Machine-learning estimates, not calculations

Bi₂Se₃ (0001) [R-3m] with a LaPb₃ (111) [Pm-3m] overlayer
functional: ML-predicted r2SCAN+rVV10
remark: this method failed a lab check: work of separation
ideal work of separation: 0.57 J m⁻²

ZrC (100) [Fm-3m] with a TiAl₃ (112) [I4/mmm] overlayer
functional: ML-predicted r2SCAN+rVV10
ideal work of separation: 2.37 J m⁻²

CeO₂ (111) [Fm-3m] with a Nb₃B₄ (001) [Immm] overlayer
functional: ML-predicted r2SCAN+rVV10
remark: this method failed a lab check: work of separation
ideal work of separation: 3.08 J m⁻²

Pt (100) [Fm-3m] with a NbIr₃ (100) [Pm-3m] overlayer
functional: ML-predicted r2SCAN+rVV10
ideal work of separation: 7.12 J m⁻²

Fm-3m TiN(100) on R-3 CaPtF6(11-20)
functional: ML-predicted r2SCAN+rVV10
remark: this method failed a lab check: work of separation
ideal work of separation: 2.63 J m⁻²

Ca₄Bi₂O (001) [I4/mmm] with a TiC (100) [Fm-3m] overlayer
functional: ML-predicted r2SCAN+rVV10
remark: this method failed a lab check: work of separation
ideal work of separation: 0.75 J m⁻²

MnPt (110) [P4/mmm] with a PtGe₂ (010) [Pnnm] overlayer
functional: ML-predicted r2SCAN+rVV10
ideal work of separation: 2.71 J m⁻²

CuPN₂ (110) [I-42d] with a TiNb₃O₆ (10-11) [R-3] overlayer
functional: ML-predicted r2SCAN+rVV10
ideal work of separation: 1.55 J m⁻²

PtTe₂ (0001) [P-3m1] with a Re (0001) [P6₃/mmc] overlayer
functional: ML-predicted r2SCAN+rVV10
ideal work of separation: 1.83 J m⁻²

Rh (001) on top of CdF₂ (110) (fluorite type)
functional: ML-predicted r2SCAN+rVV10
remark: this method failed a lab check: a work of adhesion's change between two substrates
ideal work of separation: 1.42 J m⁻²

Ibam Ti6Ge5(010) on Pm-3m Ba3SnO(110)
functional: ML-predicted r2SCAN+rVV10
ideal work of separation: 1.59 J m⁻²

YPt₃ (100) [Pm-3m] with a Cu₂SnTe₃ (010) [Imm2] overlayer
functional: ML-predicted r2SCAN+rVV10
ideal work of separation: 2.28 J m⁻²

Fm-3m LaH2(111) on Fm-3m YB12(111)
functional: ML-predicted r2SCAN+rVV10
ideal work of separation: 3.36 J m⁻²

OsP₂ (010) [Pnnm] with a 4H SiC (0001)A overlayer
functional: ML-predicted r2SCAN+rVV10
ideal work of separation: 3.75 J m⁻²

Fm-3m Cu(110) on Pnma ScAlO3(100)
functional: ML-predicted r2SCAN+rVV10
remark: this method failed a lab check: work of separation
ideal work of separation: 1.4 J m⁻²

RuAl (110) [Pm-3m] with a Ba₂Nb₅O₉ (001) [P4/mmm] overlayer
functional: ML-predicted r2SCAN+rVV10
ideal work of separation: 2.17 J m⁻²

AlSb (111)B [F-43m] with a Hf (0001) [P6₃/mmc] overlayer
functional: ML-predicted r2SCAN+rVV10
remark: this method failed a lab check: work of separation
ideal work of separation: 2.9 J m⁻²

ZnTiO₃ (0001) [R-3] with a Ti₂InN (0001) [P6₃/mmc] overlayer
functional: ML-predicted r2SCAN+rVV10
remark: this method failed a lab check: work of separation
ideal work of separation: 3.09 J m⁻²

Ce (111) on top of PtSi (011) (MnP type)
functional: ML-predicted r2SCAN+rVV10
remark: this method has passed no lab check, and failed one on pairs that react
ideal work of separation: 3.34 J m⁻²

P-3m1 SnS2(0001) on F-43m BP(111)B
functional: ML-predicted r2SCAN+rVV10
ideal work of separation: 0.66 J m⁻²

LuRh₂ (110) [Fd-3m] with a Cu₂SnTe₃ (010) [Imm2] overlayer
functional: ML-predicted r2SCAN+rVV10
ideal work of separation: 1.96 J m⁻²

RbNdO₂ (0001) [R-3m] with a WSi₂ (001) [I4/mmm] overlayer
functional: ML-predicted r2SCAN+rVV10
remark: this method failed a lab check: work of separation
ideal work of separation: 0.42 J m⁻²

TlAlF₄ (001) [P4/mmm] with a Hf (10-10) [P6₃/mmc] overlayer
functional: ML-predicted r2SCAN+rVV10
remark: this method failed a lab check: work of separation
ideal work of separation: 1.14 J m⁻²

PdF₄ (110) [Fdd2] with a Li₂O (111) [Fm-3m] overlayer
functional: ML-predicted r2SCAN+rVV10
ideal work of separation: 1.42 J m⁻²

TlBiS₂ (0001) [R-3m] with a ScTe (10-10) [P6₃/mmc] overlayer
functional: ML-predicted r2SCAN+rVV10
remark: this method failed a lab check: work of separation
ideal work of separation: 0.41 J m⁻²

La(111) on Ni2Si(210) (Co2Si structure)
functional: ML-predicted r2SCAN+rVV10
remark: this method has passed no lab check, and failed one on pairs that react
ideal work of separation: 3 J m⁻²

La₂O₂S (0001) [P-3m1] with a Mo (110) [Im-3m] overlayer
functional: ML-predicted r2SCAN+rVV10
remark: this method failed a lab check: work of separation
ideal work of separation: 1.5 J m⁻²

Pbca PdS2(001) on Pnma NdScO3(100)
functional: ML-predicted r2SCAN+rVV10
ideal work of separation: 0.64 J m⁻²

Cu₂ZnSiS₄ (110) [Pmn2₁] with a FeAl₃Si₂ (100) [Pbcn] overlayer
functional: ML-predicted r2SCAN+rVV10
remark: this method failed a lab check: work of separation
ideal work of separation: 0.87 J m⁻²

Cmcm LaRh(010) on R-3m Ba3P2O8(0001)
functional: ML-predicted r2SCAN+rVV10
remark: this method failed a lab check: work of separation
ideal work of separation: 0.58 J m⁻²

F-43m BN(100) on F-43m LiZnN(100)
functional: ML-predicted r2SCAN+rVV10
ideal work of separation: 5.18 J m⁻²

P63/mcm Zr5Al3C(10-10) on I-42d MgGeAs2(110)
functional: ML-predicted r2SCAN+rVV10
remark: this method failed a lab check: work of separation
ideal work of separation: 2.21 J m⁻²